Machine-learning estimates, not calculations

β-Si3N4 [P63/m], aluminum at a silicon site paired with a La_Si substitution
functional: estimated HSE06
remark: shallow levels aren't counted
transition level above valence band (-1/-2): 2.11 eV

monoclinic ZrO2 [P21/c], one O atom in an interstitial position paired with an extra Mn atom between lattice sites at nearest-neighbour distance
functional: ML-HSE06
remark: shallow levels aren't counted
ε(+1/0) − E_V: 2.35 eV

zinc-blende AlAs, complex of Nb on the Al site and Te replacing an As atom
functional: ML-HSE06
remark: shallow levels aren't counted
thermodynamic charge transition level (+1/0) from the valence band: 1.7 eV

polar orthorhombic HfO2, S_O-Sr_Hf pair
functional: ML-predicted HSE06
remark: shallow levels aren't counted
E(-2/-3) − E_VBM: 5.97 eV

ZB InP, first-neighbour pair formed by Si occupying one P site and substitutional Lu on the In site
functional: estimated HSE06
remark: shallow levels aren't counted
ε(0/-1) above the valence band maximum: 0.19 eV

rutile SnO2 [P42/mnm], Mo-on-Sn substitution adjacent to a single In atom replacing Sn
functional: ML-predicted HSE06
remark: shallow levels aren't counted
energy of the +1/0 transition above the valence band top: 2.51 eV

quartz (SiO2) [P3221], Br on the O site next to Cd on the Si site
functional: ML-estimated HSE06
remark: shallow levels aren't counted
location of ε(+2/+1) above the valence band edge: 0.02 eV

cubic BN, Sr substituting for B as a nearest neighbour of Na at an interstitial site
functional: ML-predicted HSE06
remark: shallow levels aren't counted
transition level above valence band (+1/0): 1.08 eV

3C-SiC [F-43m], Au_C substitution paired with Nb replacing a C atom
functional: surrogate HSE06
remark: shallow levels aren't counted
transition level above valence band (-1/-2): 2 eV

β-Ga2O3 [C2/m], extra Ni atom between lattice sites directly beside Ca substituting for Ga
functional: ML-HSE06
remark: shallow levels aren't counted
E(+2/+1) − E_VBM: 0.19 eV

θ-Al2O3, Br on O's site next to a vacancy of O
functional: ML-predicted HSE06
remark: shallow levels aren't counted
ε(+3/+1) − E_V: 2.86 eV

cubic Y2O3, complex of a missing yttrium atom and an iron interstitial
functional: surrogate HSE06
remark: shallow levels aren't counted
transition level above valence band (-2/-3): 5.17 eV

diamond cubic Si [Fd3̄m], vanadium in an interstitial position adjacent to Te on a lattice site
functional: surrogate DFT-HSE06
remark: shallow levels aren't counted
transition level above valence band (+2/+1): 0.3 eV

rock-salt MgO, nearest-neighbor pair of a nickel atom at an interstitial site and a fluorine interstitial
functional: ML-HSE06
remark: shallow levels aren't counted
(+2/+1) level measured from the valence band maximum: 0.9 eV

rutile GeO2 [P42/mnm], B on Ge's site next to La on Ge's site
functional: estimated HSE06
remark: shallow levels aren't counted
-1/-2 ionization level above the VBM: 1.76 eV

Hf0.5Zr0.5O2 in hafnia's polar orthorhombic form, with Hf and Zr in alternate (001) planes, Mn_Hf-Zn_Hf complex
functional: ML-predicted HSE06
remark: shallow levels aren't counted
+3/+2 level relative to the VBM: 0.43 eV

zinc-blende GaP, Se substituting for P adjacent to one F atom in place of a host P atom
functional: ML-predicted HSE06
remark: shallow levels aren't counted
transition level above valence band (+3/+1): 0.55 eV